Neural-network predictions for known or invented materials (not first-principles results):

crystal  functional  remark  predicted band gap (tail states included) [eV]
melt-quenched amorphous Si$_{0.52}$La$_{0.27}$Sc$_{0.21}$O$_{1.22}$N$_{0.36}$  ML-r2SCAN  a learned potential made the glass  3.4